Machine-learning estimates, not calculations

ThN(111) (Fm-3m) deposited on TaSe3(001) (P2_1/m) / surrogate r2SCAN+rVV10 / work of separation 2.84 J/m²
Si(110) (Fd-3m) deposited on Ga2Te5(101) (I4/m) / surrogate r2SCAN+rVV10 / work of separation 1.46 J/m²
Y(0001) coating on ZrN(001) / surrogate r2SCAN+rVV10 (remark: this method has passed no lab check, and failed one on pairs that react) / work of separation 2.39 J/m²
Pm-3m HfIr3(111) on Im-3m Ta(110) / surrogate r2SCAN+rVV10 / work of separation 5.73 J/m²